Machine-learning estimates, not calculations

We ran surrogate r2SCAN+rVV10 on Fm-3m ScS(100) on Pnnm OsP2(101) (remark: this method failed a lab check: work of separation) and found that its work of separation W$_{sep}$ is 2.16 J m⁻².
When Cmcm ZrSi(001) on P-3m1 BaMg2P2(0001) is calculated with surrogate r2SCAN+rVV10 (remark: this method failed a lab check: work of separation), the work of separation W$_{sep}$ is 1.16 J m⁻².